{"compound": "Cs3SnGe3Au3Se3S8", "space_group": "C2/m, no. 12", "method": "ML-r2SCAN+SOC", "valence spin splitting [meV]": 0.00}